Surrogate-model predictions

ML-estimated r2SCAN+rVV10 gives CrB-type NiB(111)/B2 ThTe(110) a work of separation of 2.47 J/m².

ML-estimated r2SCAN+rVV10 predicts that orthorhombic AlGaN2(010) [wurtzite (10-10)]/orthorhombic SrCaSi(100) has a work of separation of 1.82 J/m².

ML-estimated r2SCAN+rVV10 gives the interface between Ce(001) and Li2CO3(001) (zabuyelite type) (remark: this method failed a lab check: a work of adhesion's change between two substrates) a work of separation of 0.47 J/m².

ML-estimated r2SCAN+rVV10 gives rhombohedral Bi(0001)/orthorhombic Bi2TeO6(010) (remark: this method failed a lab check: work of separation) a work of separation of 0.56 J/m².

ML-estimated r2SCAN+rVV10 gives cubic Cu3Au(110)/tetragonal AlInAs2(100) [zincblende (110)] (remark: this method failed a lab check: work of separation) a work of separation of 1.67 J/m².

ML-estimated r2SCAN+rVV10 predicts that cubic VN(100)/tetragonal Ta2B(001) has a work of separation of 4.07 J/m².

ML-estimated r2SCAN+rVV10 gives cubic NaBr(110)/zinc-blende BN(110) a work of separation of 0.26 J/m².

ML-estimated r2SCAN+rVV10 predicts that the interface between Ce(001) and LiAlO2(100) (γ-LiAlO2 type) (remark: this method failed a lab check: a work of adhesion's change between two substrates) has a work of separation of 0.66 J/m².

ML-estimated r2SCAN+rVV10 predicts that cubic ZrMo2(110)/body-centered cubic W(110) has a work of separation of 5.26 J/m².

ML-estimated r2SCAN+rVV10 gives orthorhombic TiSi(001)/hexagonal YGa2(11-20) a work of separation of 2.22 J/m².

ML-estimated r2SCAN+rVV10 predicts that P213 CoSi(100) on P4/nmm NdOBr(001) (remark: this method failed a lab check: work of separation) has a work of separation of 0.35 J/m².

ML-estimated r2SCAN+rVV10 gives orthorhombic NiSi(011)/rhombohedral As(0001) a work of separation of 1.05 J/m².